InGaO3(0001) on top of BaTe(100) by ML-r²SCAN+rVV10 with HSE06 band edges -> valence offset (film less substrate) -2.89 eV
KLaS2(10-14) on top of CoF2(100) by ML-r²SCAN+rVV10 with HSE06 band edges -> valence offset (film less substrate) 1.20 eV
BaZnOS(010) on top of CuGaSe2(110) by ML-r²SCAN+rVV10 with HSE06 band edges -> valence offset (film less substrate) -1.61 eV
ZnGeP2(110) on top of monoclinic BiVO4(110) by ML-r²SCAN+rVV10 with HSE06 band edges -> valence offset (film less substrate) 1.96 eV